{"formula": "MnPo2", "sg": "P-3m1", "case": "(0001) surface", "xc": "ML-r²SCAN+rVV10", "surface energy [J/m2]": 0.2}
{"formula": "Nb2Rh9Te2 (100)", "sg": "I4mm", "xc": "ML-r2SCAN", "surface energy [J/m2]": 1.4}